Estimates, from a fitted model

compound | ML-estimated atomic volume [Å³]
Bi₇Cu₄Se₁₂ (bismuth copper selenide): 25.5
ScPtCd: 18.83
Re₂CrC₈ClO₉: 17.36
Sr₂ErFe₃O₈ (strontium erbium iron oxide): 12.41
Sc₂BaS₄ (scandium barium sulfide): 22.8
CS₃NCl₃O₂: 21.2
PbBeS₂F₁₆: 14.26
Zr₆FePb₂ intermetallic: 21.7
Zr₀.₉₅Ti₀.₀₅Br₃ (zirconium titanium bromide): 31.2
H₂Ga₂Sb₂O₇: 13.20
BaCs6O4: 30.6
TbHBr: 20.2
Ni2H10Ag4Br8F3: 17.13
Er₀.₉₈V₂Ga₄Co₀.₀₂ intermetallic: 16.24
Sr₀.₈₈₃₆Ca₀.₀₅₆₄Fe₄Sb₁₂.₀₈ (strontium calcium iron antimonide): 22.7
Ba2Zn0.4Cd0.6: 45.3